Estimated by a model fitted to DFT

Task: estimate the estimated r²SCAN+rVV10 result for an Im-3m Nb(110)/R-3m Sr<sub>2</sub>NBr(10-14) stack (remark: this method failed a lab check: work of separation).
Answer: work of separation W<sub>sep</sub> 1.24 J/m^2

Task: estimate the estimated r²SCAN+rVV10 result for a Fm-3m YP(100)/R-3m CaCN<sub>2</sub>(01-12) stack (remark: this method failed a lab check: work of separation).
Answer: work of separation W<sub>sep</sub> 0.6 J/m^2